A fitted model's guesses for materials that may not exist

Within ML-r2SCAN, Ba3LaAu4 in Pm is found to have a 650 nm reflectance of 57.8 %. Within ML-r2SCAN, Y2ScFe6Os3B6 in C222 is found to have a cell volume per atom of 12.1 A^3/atom. NdCuOSe in P4/nmm was studied in ML-HSE06, where its index of refraction equals 2.54. Ba2 P3 Pd6 in P$\bar{6}$2m was studied in ML-r2SCAN, where its ω$_{p}$,min equals 2.09 eV. Within ML-r2SCAN, Cu1 In3 Se7 Si1 in P6$_{3}$ is found to have a glass limit of κ$_{lat}$ of 0.475 W m⁻¹ K⁻¹. Co1 Ni1 P2 Sr1 in I$\bar{4}$m2 was studied in ML-r2SCAN, where its θ$_{D}$ equals 400 K. Ga4 La2 Pd3 Rh1 in P$\bar{4}$m2 was studied in ML-r2SCAN, where its product of resistivity and electron mean free path along the least favourable axis equals 29.7 ×10⁻¹⁶ Ω m². Ba3 Ga2 Mo1 O9 in Immm was studied in ML-r2SCAN, where its C66 equals 89.2 GPa. Within ML-r2SCAN, As1 Sb1 Sc2 in R3m is found to have an ε$_{2}$ at 0.75 eV excluding the intraband (Drude) term of 9.3. Within ML-HSE06, At6 Cs1 K2 La1 in R3 is found to have a predicted direct band gap of 4.10 eV. Within ML-r²SCAN+U shifted to the HSE06 gap, Co3 Mn1 O8 in Cmc2$_{1}$ is found to have a direct-transition absorption coefficient α(589 nm) of 0.1 per μm. Ba8 Ca1 Sb6 in R$\bar{3}$ was studied in ML-r²SCAN+rVV10, where its predicted slope of E$_{g}$ versus the natural logarithm of volume equals 2.82 eV.